We used a machine-learned model to estimate what the named method would give for every value below; these are not calculations or measurements. Some random noise has been added.

With ML-predicted r2SCAN, the bulk-to-interface transfer energy (dopant energy at the best interface site minus that in the semiconductor) for the B_Ge substitutional defect placed at the Ru-on-Ge(001) interface (remark: an idealized interface) is -0.2 eV.
At the ML-predicted HSE06 level, the pair binding strength (energy by which the neutral pair lies below its separate neutral constituents) for an interstitial Co atom paired with the Li-on-Si substitution at nearest-neighbour distance in silicon is 2.3 eV.
The pair binding strength (energy by which the neutral pair lies below its separate neutral constituents) obtained with ML-predicted HSE06 for the product of an extra W atom between lattice sites falling into an empty O lattice site in SnO2 is about 1.8 eV.
The short answer is that the ML-predicted r2SCAN+rVV10 work of separation after relaxation for Rh(111) in contact with Ti-ended Ti3SiC2(0001) (312 MAX structure) across an interface containing an amount of C equivalent to 1/4 ML (remark: this method has passed no lab check, and failed one on pairs that react) is 5.9 J/m2.
The table lists the ML-predicted HSE06 pair stabilization energy (energy saved by combining two neutral defects into a neutral complex) for a complex of the Cd_Si substitutional defect and Mo occupying one Si site at nearest-neighbour separation in Si (Fd-3m) as -0.1 eV.
The pair binding energy (energy of the isolated neutral defects minus that of the neutral pair) for an extra Cu atom on the monolayer paired with a single Cd atom replacing W at nearest-neighbour distance in monolayer WSe2, according to ML-predicted HSE06, is about 2.2 eV.
The ML-predicted HSE06 neutral-pair binding energy for a single Sc interstitial with Al on the Ti sublattice as its nearest neighbour in TiO2 (I41/amd) is 4.07 eV.
For B substituting for Si where Mo3Ga (relaxed from COD 4003990) meets Si(001) (remark: an idealized interface), ML-predicted r2SCAN gives the dopant segregation energy (best interface site relative to the semiconductor interior, negative if the interface is preferred) as -1.2 eV.
